Wherever a method is named below, the value is a machine-learned estimate of what it would give, not a calculation or measurement. Some random noise has been added.

ML-estimated r2SCAN | TiN(001) deposited over 6.5e14 F atoms per square centimetre on rock salt-type NaCl(001) (remark: not checked against measurements) | relaxed film-substrate work of separation | about 0.4 J/m²
At the ML-estimated r2SCAN+rVV10 level, the relaxed interfacial work of separation for Re(0001)/wurtzite-type AlN(11-20) with 7.5 O atoms per square nanometre between film and substrate (remark: this method failed its lab check) is 1.5 J/m2.
As for Al(111) in contact with fluorite-type SrF2(110) across an interface containing B at an areal density of 9.9 nm^-2 (remark: not checked against measurements), the relaxed adhesion energy (work per area to split the interface, minimized over which surface keeps the impurity) with ML-estimated r2SCAN comes out at 0.3 J/m2.
The ML-estimated r2SCAN prediction for the work of separation after relaxation of Cr(110) on LaOBr(001) (matlockite structure) with H at 2/3 monolayer coverage where the two meet (remark: not checked against measurements) is about 0.10 J/m2.
Within ML-estimated r2SCAN+rVV10, the impurity-modified work of separation for Ir(111) bonded to wurtzite-type ZnO(10-10) with Cl at a dose of 6.0e14 cm^-2 in between (remark: this method failed a lab check: a work of adhesion's change between two substrates) comes to 0.4 J/m².
Next is the Sn(100)/SiC(11-20) (4H structure) stack with S at an areal density of 10.3 nm^-2 between the layers (remark: this method failed its lab check), where ML-estimated r2SCAN+rVV10 puts the impurity-modified work of separation at 0.5 J/m2.
For the separation energy per unit area (after relaxation, impurity kept on the side that minimizes the energy) for Ru(0001) on baddeleyite-type HfO2(-111) with 6.9e14 atoms/cm² of O where the two meet (remark: this method failed a lab check: a work of adhesion's change between two substrates), the ML-estimated r2SCAN+rVV10 value is 1.4 J/m2.
Q: What is the ML-estimated r2SCAN+rVV10 interfacial work of separation for Mo(110) deposited over F at 0.17 monolayer coverage on ZrO2(210) (polar orthorhombic hafnia structure) (remark: this method failed a lab check: a work of adhesion's change between two substrates)? A: 1.9 J/m².
If ML-estimated r2SCAN+rVV10 is used for the interface between Pd(111) and PtCoO2(01-12) (delafossite structure) containing 7.7 F atoms per square nanometre (remark: this method has passed no lab check, and failed one on pairs that react), the resulting work of separation after relaxation is 2.0 J/m².
With ML-estimated r2SCAN, the relaxed separation energy per unit area for Al(111) in contact with TaSi2(11-21) (C40 structure) across an interface containing a sheet density of 1.0e15 O atoms per cm² (remark: not checked against measurements) is 1.11 J/m².
Here the relaxed work of separation (impurity left on the energetically preferred surface) for a layer of Sn(100) on a substrate of zircon-type ZrSiO4(100) with 12.6 F atoms per square nanometre sandwiched between them (remark: not checked against measurements) is given by ML-estimated r2SCAN as 0.8 J/m2.
